Estimates, from a fitted model

For each compound: ML-estimated melting point [K]; ML-estimated Debye temperature θ_D [K]
Sc$_{3}$FeCl$_{11}$ | 785, 230
Hg$_{3}$AsCl$_{9}$ | 472, 129
Sr$_{6}$GdAgTe$_{3}$O$_{5}$ | 1808, 258
Sb2Cr3Se2 (C2/m) | 1256, 262
Si$_{19}$Pt$_{11}$ | 1371, 339
PtAg2 | 1474, 258
MnKSn | 1043, 215
fluorine | 78.0, 157